{"formula": "GaAs/AlAs0.6875Sb0.3125 on Zn0.3125Mg0.6875Se(001)", "xc": "ML-HSE06+SOC", "remark": "this method failed a lab check", "hole barrier from the first layer into the second [eV]": 0.2}